Machine-learning estimates, not calculations

| formula | symmetry | system | theory | remark | result |
|---|---|---|---|---|---|
| m-HfO$_{2}$ | - | defect pair of a Sn dopant on a Hf site and a P dopant on an O site | ML-DFT-HSE06 | - | association energy (positive = bound) for $\mathrm{P_{O}}^{7+}$ + $\mathrm{Sn_{Hf}}^{0}$ ⇌ ($\mathrm{P_{O}}$–$\mathrm{Sn_{Hf}}$)$^{7+}$ 0.09 eV |
| 4H-SiC | P6$_{3}$mc | defect pair of a Te dopant on a C site and a Sn dopant on a Si site | ML-DFT-HSE06 | shallow levels aren't counted | charge-state transition level (2+/0) referenced to the VBM 2.3 eV |